Estimated by a model fitted to DFT

crystal & method & remark & work per unit area to separate the interface into two free surfaces [J m⁻²] \\
\hline
film of orthorhombic IrSi(011) on tetragonal Pt$_2$Si(101) & ML-estimated r2SCAN+rVV10 & - & 2.55 \\
film of cubic YbHg(100) on cubic Cu(100) & ML-estimated r2SCAN+rVV10 & - & 2.65 \\
film of orthorhombic Zr$_3$AlN(001) on cubic YZn(111) & ML-estimated r2SCAN+rVV10 & - & 2.65 \\
film of tetragonal BaHI(001) on cubic PbS(100) & ML-estimated r2SCAN+rVV10 & - & 0.2 \\
film of cubic Rh(100) on orthorhombic InS(100) & ML-estimated r2SCAN+rVV10 & this method failed a lab check: work of separation & 2.4 \\
film of hexagonal HfB$_2$(0001) on cubic LaCd(100) & ML-estimated r2SCAN+rVV10 & - & 3.93 \\
film of tetragonal WSi$_2$(110) on hexagonal MoSe$_2$(0001) & ML-estimated r2SCAN+rVV10 & this method failed a lab check: work of separation & 0.7 \\
film of trigonal Sb$_2$Te(0001) on cubic YMg(100) & ML-estimated r2SCAN+rVV10 & - & 2.93 \\
film of tetragonal MoSi$_2$(001) on cubic Na$_3$OCl(110) & ML-estimated r2SCAN+rVV10 & this method failed a lab check: work of separation & 0.65 \\
film of cubic Cu(111) on cubic CaTe(100) & ML-estimated r2SCAN+rVV10 & this method failed a lab check: work of separation & 0.99 \\
film of tetragonal Ni$_3$P(110) on cubic PbS(100) & ML-estimated r2SCAN+rVV10 & this method failed a lab check: work of separation & 1.31 \\
film of tetragonal RbAlF$_4$(100) on rhombohedral Y$_6$WO$_{12}$(01-12) & ML-estimated r2SCAN+rVV10 & - & 1.25 \\